Task: estimate the ML-r²SCAN result for Np1 O5 U1 in C2/c, no. 15.
Answer: mean electron mass 5.2 m_e

Q: What does ML-HSE06+SOC give for the junction between In₀.₉₃₇₅Al₀.₀₆₂₅As₀.₅P₀.₅ and InAlAs (In content 81.25%), coherently strained to (001)-oriented In₀.₉₃₇₅Al₀.₀₆₂₅As (remark: this method failed a lab check)?
A: The hole barrier from the first layer into the second is -0.08 eV.